Estimates, from a fitted model

# ML-estimated thermal conductivity [W m⁻¹ K⁻¹]; ML-estimated volume per atom [Å³]; ML-estimated melting temperature T_m [K]; ML-estimated formation enthalpy [eV/atom]
CsMgBi: 2.0 37.7 1022 -0.57
CrGeSe3: 2.8 22.2 1134 -0.54
CoS3F: 3.2 17.65 744 -0.73
GeC: 536 11.92 2030 0.12
BaIn2GeS6: 0.8 24.9 1267 -1.08
CaAlSi3O8: 2.6 12.94 1799 -3.33
Cu0.75Mg0.25O: 6.0 9.91 1539 -1.33
Cs2NaInP2: 0.9 31.5 990 -0.57
HoBr: 1.9 28.3 1441 -1.53
Ni1.92Ca0.08SiO4: 6.7 9.66 1957 -2.13
Nd3Rh5O12: 5.4 12.11 1945 -2.08
Nd8Hf2Ni3O19: 2.0 13.20 2367 -3.25
P-1 Os2C6NO6: 5.2 16.64 841 -0.63
SrTa2S5: 3.5 21.3 1642 -1.55
NaZnH4SO6Cl: 1.0 11.26 701 -1.49
MnSb2: 9 22.7 991 -0.13